Properties predicted by machine learning for materials that may not exist (not calculations).

Task: estimate the ML-r2SCAN+rVV10 result for melt-quenched amorphous gallium-germanium-tellurium-selenium (17 at.% Ga, 17 at.% Ge, 51 at.% Te and 15 at.% Se) (remark: a learned potential made the glass).
Answer: density 5.22 g/cm³

Q: What does ML-r2SCAN give for the Hf-Mo-In compound Hf2MoIn [P4/mmm]?
A: The bulk modulus is 133 GPa.

Task: estimate the ML-r2SCAN result for the (110) surface of Tb3Si2Se8I [C2/c] (from the bulk band edges) (remark: 4f levels left out).
Answer: ionization energy 6.40 eV

Task: estimate the ML-HSE06+SOC result for InP/In0.75Ga0.25As0.375P0.625 (substrate: InP(110)) (remark: this method failed a lab check).
Answer: hole barrier from the first layer into the second -0.21 eV

Q: What does ML-r2SCAN give for diamond (001) with a TiP overlayer?
A: The interface energy is 3.99 J/m².

Q: What does ML-r2SCAN+rVV10 give for MgTi2O5 (001) [Cmcm]/BeSe (111)A [F-43m], lattice match 2 (remark: this method failed a lab check)?
A: The work of separation is 1.55 J/m².

Task: estimate the ML-r2SCAN result for the (010) surface plane of Y-Zn-Ga compound YZn2Ga3 [P-1].
Answer: work function 4.22 eV

Q: What does ML-r2SCAN give for amorphous Ta45Si35Mg20 oxynitride with 16% N (remark: a learned potential made the glass)?
A: The formation energy is -2.60 eV/atom.

Q: What does ML-r2SCAN with HSE06 band edges give for GaN (10-10) with a HfSi2 overlayer (remark: this method failed a lab check)?
A: The electron barrier is 0.61 eV.

Task: estimate the ML-r2SCAN+U result for the (01-12) surface plane of strontium cobalt indium oxide (Sr3CoInO6) [R-3c].
Answer: ionization energy 4.05 eV

Task: estimate the ML-r2SCAN+rVV10 with HSE06 band edges result for Pm-3m ZrRu(100) on F-43m LuNiSb(110) (remark: this method failed a lab check).
Answer: electron barrier 0.35 eV

Task: estimate the ML-r2SCAN, quasi-harmonic to first order result for Hg5Sb4As4Pb5 [Pmm2].
Answer: mean linear thermal expansion at 300 K by r2SCAN 14.1 10⁻⁶/K

Task: estimate the ML-r2SCAN result for the (110) surface plane of thallium calcium uranium oxide (Tl4CaU3O12) [Im-3m] (from the bulk band edges).
Answer: ionization energy 5.70 eV

Task: estimate the ML-r2SCAN result for melt-quenched amorphous Ga33.6Al6.4O60 (remark: a learned potential made the glass).
Answer: static dielectric constant 10.8

Task: estimate the ML-HSE06+SOC result for InAlP (In content 6.25%)/AlGaAs (Al content 6.25%) (substrate: InP(001)) (remark: this method failed a lab check).
Answer: hole barrier from the first layer into the second -0.73 eV

Task: estimate the ML-r2SCAN result for Ti6NSn2 [C2/m].
Answer: plasma frequency 2.02 eV